Estimates for ideal, clean interfaces

crystal, method, work of separation [J/m²]
Fm-3m LaSe(100) on Fm-3m Au(100), ML-r2SCAN+rVV10, 2
P63/mcm Zr5Ge3(10-10) on P-6m2 LiPd(0001), ML-r2SCAN+rVV10, 3.8
Pnma Sb2S3(101) on Fm-3m LiBr(100), ML-r2SCAN+rVV10, 0.2
Os (10-10) grown on Cr3C2 (001), ML-r2SCAN+rVV10, 6